## orthorhombic Ge2NpSnS4 in Pmma
ML-r2SCAN+rVV10 results
energy of formation: -0.82 eV/atom

## film of TaP(101) on InGaN2(100) [wurtzite (11-20)]
ML-r2SCAN+rVV10 results
remark: this method failed a lab check
work of separation: 2.43 J/m²

## rhombohedral tin cadmium telluride (SnCd7Te8) in R3m, (11-20) facet
an ML model of the study of adsorption in HSE06 (starting from r2SCAN's structures) results
adsorption energy of OH by HSE06: 0.93 eV

## bilayer HfS2
ML-r2SCAN+rVV10 results
remark: this method failed a lab check
work of separation: 0.273 J/m²